Output of a DFT surrogate for possibly hypothetical materials (not first-principles results)

B solute in Ti at 550 K by ML-r2SCAN meta-GGA => free energy of segregation to grain boundaries -0.40 eV
K solute in Ti at 700 K by ML-r2SCAN meta-GGA => free energy of segregation to grain boundaries -0.50 eV
Hg in an hcp Co matrix (T = 450 K) by ML-r2SCAN meta-GGA => free energy of segregation to grain boundaries -0.65 eV
K in hcp Co at 900 K by ML-r2SCAN meta-GGA => free energy of segregation to grain boundaries -1.71 eV
Y solute in Pt at 550 K by ML-r2SCAN meta-GGA => free energy of segregation to grain boundaries -0.73 eV
Au solute in Al at 700 K by ML-r2SCAN meta-GGA => free energy of segregation to grain boundaries -0.44 eV
Ba solute in Al at 750 K by ML-r2SCAN meta-GGA => free energy of segregation to grain boundaries -2.21 eV
Be solute in Al at 650 K by ML-r2SCAN meta-GGA => free energy of segregation to grain boundaries -0.37 eV
Re solute in Ta at 400 K by ML-r2SCAN meta-GGA => free energy of segregation to grain boundaries -0.19 eV
Tl solute in Cu at 700 K by ML-r2SCAN meta-GGA => free energy of segregation to grain boundaries -0.73 eV
Nb in Al at 400 K by ML-r2SCAN meta-GGA => free energy of segregation to grain boundaries -0.39 eV
Li solute in Cu at 750 K by ML-r2SCAN meta-GGA => free energy of segregation to grain boundaries -0.23 eV
Nb in Mo at 650 K by ML-r2SCAN meta-GGA => free energy of segregation to grain boundaries -0.12 eV
V in Ni at 550 K by ML-r2SCAN meta-GGA => free energy of segregation to grain boundaries -0.19 eV
I solute in Pt at 800 K by ML-r2SCAN meta-GGA => free energy of segregation to grain boundaries -0.98 eV
Ba solute in Ag at 650 K by ML-r2SCAN meta-GGA => free energy of segregation to grain boundaries -1.34 eV